A fitted model's guesses for materials that may not exist (not calculations).

We ran ML-DFT-r2SCAN on Er2Ge2O7 [Fd-3m, no. 227] and found that its εs is 17.1.
When Ag2MnF6 [P2, no. 3] is calculated with ML-r²SCAN+U and HSE06, the εs is 7.1.
When Ta4Hf4Ba3O21 [Cmcm, no. 63] is calculated with ML-DFT-r2SCAN, the εs is 34.8.
When Zr2Se3S3 [Pm, no. 6] is calculated with ML-r²SCAN and HSE06, the εs is 10.1.